triclinic LiBe₂GaTe₄ (lithium beryllium gallium telluride) (P1̄) by ML-r2SCAN → direction-averaged phonon thermal conductivity of the isotopically pure crystal at 300 K from the Boltzmann transport equation with r2SCAN 9.6 W/(m·K)
trigonal Ge₂Ta₂O₉ (P31m) by ML-r2SCAN → CBM effective mass 1.27 m0
MnRhH2F8 (C2/m) by ML-r2SCAN+rVV10 → CBM effective mass 5.2 m0
rhombohedral As (R3̄m), dilute V solute by ML-r2SCAN+rVV10 → dissolution energy from the elemental solute 0.39 eV
C2/m Ga4GeO8(001) on I4/mmm K2HgO2(110) by ML-r2SCAN+rVV10 with HSE06 band edges → valence band step from K₂HgO₂ to Ga₄GeO₈ -1.23 eV
Ag(001) deposited on zinc blende-structured BN(110) by ML-r2SCAN+rVV10 (remark: this method failed a lab check) → work of separation W_sep 0.65 J/m2
rhombohedral KSrLaV₂O₈ (R3m) by ML-r2SCAN → heat of formation -3.07 eV per atom
trigonal intermetallic MnPd₂ (P3̄m1), (101̄0)-oriented surface by ML-r2SCAN → work function 4.46 eV
amorphous ZrO₂–Zr interface, with 4.5 interfacial O atoms per nm² by ML-r2SCAN (remark: a learned potential made the glass) → rigid work of separation 3.92 J/m2
triclinic C₁₀H₁₀O₅Pb (P1̄), (010)-oriented surface, from the bulk band edges by ML-r2SCAN+rVV10 → E_vac − E_VBM 5.92 eV
glassy 73.4MgO·18.4Na₂O·8.2B₂O₃ by ML-r2SCAN (remark: a learned potential made the glass) → static dielectric constant 8.4
Ba0.5Sr0.5TiO3/Ba0.5Pb0.5ZrO3 on Y0.5Bi0.5ScO3(001) by an ML model of a dielectric-dependent hybrid with spin–orbit coupling (remark: this method failed a lab check) → valence band step from Ba₀.₅Pb₀.₅ZrO₃ to Ba₀.₅Sr₀.₅TiO₃ -0.35 eV